Learned estimates of DFT results (not first-principles results)

| Formula | Symmetry | System | Method | Remark | Result |
|---|---|---|---|---|---|
| Br12 H3 Tl1 W2 | Pm | - | ML-r²SCAN+U+rVV10 | - | hole effective mass m_p* 2.58 m0 |
| Bi3As5O12 | I-43m | - | ML-DFT-r2SCAN | - | estimated E_gap 3.59 eV |
| PdSn/indium arsenide (100) Schottky junction | - | - | ML-DFT-r2SCAN | - | areal energy density of the interface 0.79 J m-2 |
| Nb₂Se₃/zinc telluride (001) Schottky junction | - | - | ML-DFT-r2SCAN | - | areal energy density of the interface 0.66 J m-2 |
| Dy2 In1 K3 Se6 | Pm | Cl(Se) | ML-r²SCAN+rVV10 with HSE06 band edges | further charges may be stable; 4f levels left out | transition level ε(1+/0) measured from the VBM 2.04 eV |
| Si-Y-Ti-O glass (cation ratio Si:Y:Ti = 60:29:11) | - | - | an ML model of a learned potential | - | mass density ρ_m 3.22 g/cm^3 |
| K2PbOTe | P-1 | (011) surface | ML-DFT-r2SCAN | - | ionization potential (IP) 3.71 eV |
| La3 Pt1 | Pm-3n | - | ML-DFT-r2SCAN | - | formation enthalpy -0.61 eV atom⁻¹ |
| Tl2RaS2 | R-3m | - | ML-r²SCAN+rVV10 | - | average electron effective mass 0.48 m0 |
| Cu2 Hf1 Pd5 | P6/mmm | - | ML-DFT-r2SCAN | - | formation enthalpy -0.44 eV atom⁻¹ |
| Co2 V1 Zn1 | Fm-3m | - | ML-DFT-r2SCAN | without LO-TO splitting | highest optical phonon frequency at Γ 279 cm^-1 |
| CaAu₅/H-terminated diamond (100) Schottky junction | - | - | ML-r²SCAN with HSE06 band edges | this method failed a lab check | n-type Schottky barrier 4.23 eV |